Machine-learning estimates, not calculations

With surrogate r2SCAN, we obtain for Bᵢ diffusion in rutile germanium(IV) oxide (triply positive) a migration barrier of 1.04 eV. With estimated HSE06, we obtain for Bi on Si's site next to Se on C's site in 3C-SiC (F-43m) (remark: shallow levels aren't counted) a transition level above valence band (+2/+1) of 1.94 eV. Calculations on Biᵢ diffusion in zinc-blende ZnSe (singly negative) with surrogate HSE06 yield a migration barrier of 0.93 eV. With ML-estimated HSE06, we obtain for the complex formed by Sn incorporated on the Si sublattice and Sn incorporated on the Si sublattice in low quartz (silicon(IV) oxide) a binding energy (positive if they attract) (Sn_Si(-1) + Sn_Si(-1) → Sn_Si–Sn_Si(-2)) of -0.32 eV. Calculations on the complex formed by B incorporated on the Hf sublattice and Ta incorporated on the Hf sublattice in hafnium(IV) oxide (Pca2₁, #29) with ML-predicted HSE06 (remark: shallow levels aren't counted) yield a transition level above valence band (+3/+2) of 0.37 eV. Calculations on the complex formed by Al incorporated on the Zr sublattice and the Hf self-interstitial in hafnium zirconate (Pc, #7) (an ordered alloy) with ML-estimated HSE06 yield a binding energy (positive if they attract) (between neutral defects) of 4.56 eV. Calculations on Al on Ga's site next to interstitial N in beta-Ga2O3 (C2/m) with ML-estimated HSE06 yield a binding energy (positive if they attract) (Al_Ga(0) + N_i(+2) + h⁺ → Al_Ga–N_i(+3)) of 0.03 eV. Calculations on the complex formed by Al incorporated on the Zn sublattice and I incorporated on the S sublattice in cubic zinc monosulfide with ML-estimated HSE06 (remark: shallow levels aren't counted) yield a transition level above valence band (+2/0) of 2.58 eV. With estimated HSE06, we obtain for interstitial Cr next to interstitial Fe in 2H-WS2 (P63/mmc) a binding energy (positive if they attract) (Fermi level at the valence band's top) of -0.87 eV. With ML-estimated HSE06, we obtain for the complex formed by Na incorporated on the Hf sublattice and Nb incorporated on the Hf sublattice in hafnon (hafnium(IV) silicate) (remark: shallow levels aren't counted) a transition level above valence band (-3/-4) of 6.19 eV. With ML-r2SCAN, we obtain for Beᵢ diffusion in zinc-blende gallium monophosphide (net charge 0) a migration barrier of 0.82 eV. With ML-estimated HSE06, we obtain for a nitrogen–silicon divacancy in β-trisilicon tetranitride (remark: shallow levels aren't counted) a transition level above valence band (-2/-3) of 2.74 eV. With ML-r2SCAN, we obtain for Re migration by the interstitial mechanism in ZnO (P63mc) (wurtzite, charge +4) a migration barrier of 1.36 eV. Calculations on interstitial vanadium diffusion in bixbyite yttrium sesquioxide (singly positive) with ML-predicted HSE06 yield a migration barrier of 1.74 eV. With ML-r2SCAN, we obtain for Gaᵢ diffusion in rutile titanium(IV) oxide (singly positive) a migration barrier of 0.91 eV. Calculations on the complex formed by Ga incorporated on the Zr sublattice and a Zr-site vacancy in monoclinic zirconium(IV) oxide with ML-predicted HSE06 yield a binding energy (positive if they attract) (Ga_Zr(0) + v_Zr(0) → Ga_Zr–v_Zr(0)) of 1.01 eV.